Estimates for ideal, clean interfaces

## BaAgP(0001)/La3TaO7(110) interface
ML-estimated r2SCAN+rVV10 results
work of separation: 1.81 J/m²

## V3Si(110)/Ca4P2O(001) interface
ML-estimated r2SCAN+rVV10 results
remark: this method failed a lab check: work of separation
work of separation: 1.72 J/m²

## NaYS2(10-14)/CaMg2Sb2(0001) interface
ML-estimated r2SCAN+rVV10 results
work of separation: 0.81 J/m²

## YGa2(10-11)/KZnF3(110) interface
ML-estimated r2SCAN+rVV10 results
remark: this method failed a lab check: work of separation
work of separation: 1.29 J/m²

## CoAl(110)/Si(100) interface
ML-estimated r2SCAN+rVV10 results
remark: this method failed a lab check: work of separation
work of separation: 3.22 J/m²

## NbP(001)/YB4(001) interface
ML-estimated r2SCAN+rVV10 results
work of separation: 4.22 J/m²

## F-43m HoAuSn(110) on F-43m ZnS(110)
ML-estimated r2SCAN+rVV10 results
work of separation: 1.16 J/m²

## TiAl3(112)/TiSi2(010) [Fddd] interface
ML-estimated r2SCAN+rVV10 results
work of separation: 2.84 J/m²

## ErMg(100)/Nb3Ge(111) interface
ML-estimated r2SCAN+rVV10 results
work of separation: 3.04 J/m²

## TaGe2(10-10)/CdSnP2(110) interface
ML-estimated r2SCAN+rVV10 results
remark: this method failed a lab check: work of separation
work of separation: 1.77 J/m²

## Ti2O(0001)/CaNb2O4(010) interface
ML-estimated r2SCAN+rVV10 results
remark: this method failed a lab check: work of separation
work of separation: 1.89 J/m²

## Cu2GeTe3(101)/PbF2(111) interface
ML-estimated r2SCAN+rVV10 results
remark: this method failed a lab check: work of separation
work of separation: 0.5 J/m²

## In(110)/V3Si(100) interface
ML-estimated r2SCAN+rVV10 results
work of separation: 2.45 J/m²

## Cr3C(011)/RbDyO2(10-14) interface
ML-estimated r2SCAN+rVV10 results
remark: this method failed a lab check: work of separation
work of separation: 1.93 J/m²

## Ni(111)/Zr3AlN(001) interface
ML-estimated r2SCAN+rVV10 results
work of separation: 4.02 J/m²

## RbLaS2(10-14)/InP(110) interface
ML-estimated r2SCAN+rVV10 results
work of separation: 0.6 J/m²

## P63/mmc Ta2GaC(0001) on I4/mcm Ba3TiS5(001)
ML-estimated r2SCAN+rVV10 results
remark: this method failed a lab check: work of separation
work of separation: 1.5 J/m²

## Fd-3m LaNi2(111) on I-42m Cu2CdSnTe4(001)
ML-estimated r2SCAN+rVV10 results
remark: this method failed a lab check: work of separation
work of separation: 2.09 J/m²

## ZnSe(110)/Rb2S(110) interface
ML-estimated r2SCAN+rVV10 results
work of separation: 0.62 J/m²

## Pm-3m TiRu(111) on P6/mmm ScB2(10-11)
ML-estimated r2SCAN+rVV10 results
work of separation: 3.63 J/m²

## NiAl(110)–LiTaO3(11−20) interface
ML-estimated r2SCAN+rVV10 results
remark: this method failed a lab check: a work of adhesion's change between two substrates
work of separation: 0.95 J/m²

## P6/mmm LaCu2(0001) on Pm-3n W(111)
ML-estimated r2SCAN+rVV10 results
work of separation: 4.72 J/m²

## Pd13Te3(111)/CaMg2Sb2(0001) interface
ML-estimated r2SCAN+rVV10 results
remark: this method failed a lab check: work of separation
work of separation: 2.46 J/m²

## RbDyO2(10-14)/CeO2(110) interface
ML-estimated r2SCAN+rVV10 results
work of separation: 1.34 J/m²

## P63/mmc AuSn(10-11) on Pm-3m FeNi3(110)
ML-estimated r2SCAN+rVV10 results
work of separation: 3.09 J/m²

## CoGe2(110)/6H SiC(0001)B interface
ML-estimated r2SCAN+rVV10 results
remark: this method failed a lab check: work of separation
work of separation: 3.29 J/m²

## P4mm BaTiO3(110) on P21/m Bi2In4S9(100)
ML-estimated r2SCAN+rVV10 results
work of separation: 0.79 J/m²

## Fm-3m Ca(111) on P63/mmc Dy(10-11)
ML-estimated r2SCAN+rVV10 results
work of separation: 1.35 J/m²

## Pd3S(001)/CeO2(110) interface
ML-estimated r2SCAN+rVV10 results
remark: this method failed a lab check: work of separation
work of separation: 1.52 J/m²

## PdCoO2(01-12)/Cu2HgGeS4(110) interface
ML-estimated r2SCAN+rVV10 results
remark: this method failed a lab check: work of separation
work of separation: 0.86 J/m²

## Sr(001)–MoN(10−10) interface
ML-estimated r2SCAN+rVV10 results
remark: this method has passed no lab check, and failed one on pairs that react
work of separation: 1.86 J/m²

## Pt2Ge3(001)/AlInN2(010) [wurtzite (10-10)] interface
ML-estimated r2SCAN+rVV10 results
remark: this method failed a lab check: work of separation
work of separation: 2.91 J/m²